{"formula": "Si0.49Ca0.36Zr0.15O1.64 glass", "xc": "ML-r2SCAN+rVV10", "remark": "a learned potential made the glass", "density [g/cm³]": 3.12}
{"formula": "amorphous Ni43Ba32Hf25 oxide", "xc": "ML-r2SCAN+rVV10", "remark": "a learned potential made the glass", "density [g/cm³]": 6.53}
{"formula": "amorphous Zr40Ta30Hf30 oxide", "xc": "ML-r2SCAN+rVV10", "remark": "a learned potential made the glass", "density [g/cm³]": 7.46}
{"formula": "Si0.31Al0.29Ti0.28B0.12O1.795 glass", "xc": "ML-r2SCAN+rVV10", "remark": "a learned potential made the glass", "density [g/cm³]": 2.81}
{"formula": "Co0.71Fe0.12Zr0.07Si0.1 glass", "xc": "ML-r2SCAN", "remark": "a learned potential made the glass", "density [g/cm³]": 8.09}
{"formula": "amorphous Zr58Te25Ge10Ir7 oxide", "xc": "ML-r2SCAN+rVV10", "remark": "a learned potential made the glass", "density [g/cm³]": 5.43}
{"formula": "Hf0.59Ba0.41O1.59 glass", "xc": "ML-r2SCAN+rVV10", "remark": "a learned potential made the glass", "density [g/cm³]": 7.33}
{"formula": "Zr0.78Ge0.1Ti0.07B0.05O1.975 glass", "xc": "ML-r2SCAN+rVV10", "remark": "a learned potential made the glass", "density [g/cm³]": 5.18}
{"formula": "Zr0.76Nb0.24O2.12 glass", "xc": "ML-r2SCAN+rVV10", "remark": "a learned potential made the glass", "density [g/cm³]": 5.34}
{"formula": "amorphous Co60P29B11", "xc": "ML-r2SCAN", "remark": "a learned potential made the glass", "density [g/cm³]": 7.20}
{"formula": "amorphous Fe67Hf15Ni12Ga6", "xc": "ML-r2SCAN", "remark": "a learned potential made the glass", "density [g/cm³]": 9.44}
{"formula": "Ge0.17Sb0.2S0.63 glass", "xc": "ML-r2SCAN+rVV10", "remark": "a learned potential made the glass", "density [g/cm³]": 3.35}
{"formula": "As0.22Sb0.11P0.1Te0.57 glass", "xc": "ML-r2SCAN+rVV10", "remark": "a learned potential made the glass", "density [g/cm³]": 5.40}
{"formula": "Zn0.73Zr0.27O1.27 glass", "xc": "ML-r2SCAN+rVV10", "remark": "a learned potential made the glass", "density [g/cm³]": 5.52}
{"formula": "Ga0.08Sb0.31Te0.61 glass", "xc": "ML-r2SCAN+rVV10", "remark": "a learned potential made the glass", "density [g/cm³]": 5.73}
{"formula": "amorphous Si74Pt21Al5", "xc": "ML-r2SCAN", "remark": "a learned potential made the glass", "density [g/cm³]": 6.20}